Rough figures, taken from calculations and perturbed at random

monoclinic HfO2 (space group P21/c, monoclinic), Sn_Hf–H_i complex
functional: approximate HSE06 hybrid DFT
trap level Et − Ev (+/-): 3.62 eV